Estimated by a model fitted to DFT

We ran ML-predicted hybrid DFT (HSE06) on a substitutional Sb atom complexed with Na at an interstitial site in diamond cubic silicon and found that its binding energy (positive if they attract) (Sb_Si(+1) + Na_i(+1) → Sb_Si–Na_i(+2)) is -0.39 eV.
We ran ML-hybrid DFT (HSE06) on an Al-on-Si substitution complexed with a Sb-on-C substitution in 4H-silicon carbide (P63mc) and found that its binding energy (positive if they attract) (Al_Si(0) + Sb_C(+2) → Al_Si–Sb_C(+2)) is 1.28 eV.
We ran surrogate hybrid DFT (HSE06) on Ag on Si's site next to Lu on Si's site in ZrSiO4 (I41/amd) and found that its binding energy (positive if they attract) (Ag_Si(0) + Lu_Si(-1) → Ag_Si–Lu_Si(-1)) is 0.49 eV.
We ran ML-predicted hybrid DFT (HSE06) on a Br-on-O substitution complexed with an O vacancy in baddeleyite-type hafnium oxide and found that its binding energy (positive if they attract) (Fermi level at the host's own trapped hole's level) is -0.53 eV.
We ran ML-hybrid DFT (HSE06) on Co at an interstitial site complexed with the O self-interstitial in bixbyite indium oxide and found that its binding energy (positive if they attract) (Co_i(+1) + O_i(0) → Co_i–O_i(+1)) is 1.08 eV.
When a N-on-As substitution complexed with an Al vacancy in cubic aluminum arsenide is calculated with estimated hybrid DFT (HSE06), the binding energy (positive if they attract) (N_As(0) + v_Al(-1) → N_As–v_Al(-1)) is 0.44 eV.
We ran estimated hybrid DFT (HSE06) on Ca on Ga's site next to La on Ga's site in wurtzite GaN (P63mc) and found that its binding energy (positive if they attract) (Ca_Ga(0) + La_Ga(0) → Ca_Ga–La_Ga(0)) is 0.22 eV.
We ran ML-hybrid DFT (HSE06) on a Sr-on-La substitution complexed with a Ti-on-La substitution in rhombohedral lanthanum aluminate (R-3c) and found that its binding energy (positive if they attract) (Sr_La(-1) + Ti_La(0) → Sr_La–Ti_La(-1)) is 0.08 eV.
We ran ML-hybrid DFT (HSE06) on an O vacancy complexed with K at an interstitial site in C-type scandium oxide and found that its binding energy (positive if they attract) (v_O(-1) + K_i(+1) → v_O–K_i(0)) is 1.1 eV.
We ran surrogate hybrid DFT (HSE06) on a La-on-Si substitution complexed with a Sn-on-Si substitution in beta-silicon nitride and found that its binding energy (positive if they attract) (La_Si(+1) + Sn_Si(0) → La_Si–Sn_Si(+1)) is 0.28 eV.
When a C-on-O substitution complexed with a Zr-on-Al substitution in theta-alumina (C2/m) is calculated with estimated hybrid DFT (HSE06), the binding energy (positive if they attract) (between neutral defects) is 2.72 eV.
When an O-on-As substitution complexed with vanadium at an interstitial site in zinc-blende gallium arsenide is calculated with ML-predicted hybrid DFT (HSE06), the binding energy (positive if they attract) (Fermi level at the conduction band's bottom) is 1.07 eV.